Predictions of a model fitted to DFT for possibly hypothetical materials (not calculations)

1L ZrNCl/Nb (110) interface
functional: ML-r²SCAN+rVV10
unrelaxed W_sep: 0.8 J/m^2

1L h-BN/Co (0001) interface
functional: ML-r²SCAN+rVV10
unrelaxed W_sep: 0.9 J/m^2

1L MoSSe (Se side down)/ZrSiSe interface
functional: ML-r²SCAN+rVV10
unrelaxed W_sep: 0.3 J/m^2

monolayer BiOCl on VTe2
functional: ML-r²SCAN+rVV10
unrelaxed W_sep: 0.2 J/m^2

1L PbI₂/Au (100) interface
functional: ML-r²SCAN+rVV10
unrelaxed W_sep: 0.4 J/m^2

1L ZrS₂/Td-MoTe₂ interface
functional: ML-r²SCAN+rVV10
unrelaxed W_sep: 0.3 J/m^2

1L WSe₂/NbN (100) interface
functional: ML-r²SCAN+rVV10
unrelaxed W_sep: 0.9 J/m^2

1L SnS₂/TiN (100) interface
functional: ML-r²SCAN+rVV10
unrelaxed W_sep: 1.2 J/m^2

1L BiOCl/W (111) interface
functional: ML-r²SCAN+rVV10
unrelaxed W_sep: 0.8 J/m^2

monolayer MoSi2N4 on 1T-TaS2
functional: ML-r²SCAN+rVV10
unrelaxed W_sep: 0.3 J/m^2

1L SnO/Sb (0001) interface
functional: ML-r²SCAN+rVV10
unrelaxed W_sep: 0.2 J/m^2

monolayer GaSe on Ta2Se
functional: ML-r²SCAN+rVV10
unrelaxed W_sep: 0.3 J/m^2